Surrogate-model predictions

a film of cubic CsPbBr3 (100) on orthorhombic Sr3Sn2O7 (100) was studied in surrogate r2SCAN+rVV10, where its work of separation per unit area equals 0.87 J/m². Within surrogate r2SCAN+rVV10, P-6m2 NbN(10-10) on F-43m InAs(100) (remark: this method failed a lab check: work of separation) is found to have a work of separation per unit area of 0.54 J/m². a film of monoclinic Ni3Sn4 (100) on cubic TbMg (100) was studied in surrogate r2SCAN+rVV10, where its work of separation per unit area equals 3.22 J/m². Pmmn Cu3Al(021) on P4/mmm TiAl(110) was studied in surrogate r2SCAN+rVV10, where its work of separation per unit area equals 3.24 J/m². the SrSnO3 (001) (orthorhombic perovskite type)–Ag (001) interface was studied in surrogate r2SCAN+rVV10 (remark: this method failed a lab check: a work of adhesion's change between two substrates), where its interface separation energy equals 1.18 J/m². Within surrogate r2SCAN+rVV10, a film of cubic PtIn2 (110) on cubic Cu3NbSe4 (110) (remark: this method failed a lab check: work of separation) is found to have a work of separation per unit area of 1.01 J/m². Within surrogate r2SCAN+rVV10, a film of hexagonal Zr (10-10) on tetragonal PdHg (110) is found to have a work of separation per unit area of 3.16 J/m². Within surrogate r2SCAN+rVV10, the MgWO4 (−111) (wolframite type)–Mg (0001) interface (remark: this method failed a lab check: a work of adhesion's change between two substrates) is found to have an interface separation energy of 1.06 J/m².